Predictions of a model fitted to DFT

Task: estimate the ML-r²SCAN result for Ti3AlN5 in Pm, #6.
Answer: volume 10.5 Å³/atom

Q: What does ML-r2SCAN+SOC give for La4Ti5TeAu2O24 in P1, #1?
A: The conduction spin splitting is 3.2 meV.

Q: What does ML-r2SCAN+rVV10 give for Pr7LaTe8IBr7 in P-1, #2?
A: The hole mass (along c) is 1.22 m_e.

Task: estimate the ML-r²SCAN result for Ga4IrAg in Cmcm, #63.
Answer: mean interband ε2 from 800 to 2500 nm 43.4